Within ML-HSE06 hybrid DFT, Sr3Be2O5 (strontium beryllium oxide) (No. 14) is found to have an estimated band gap of 5.4 eV.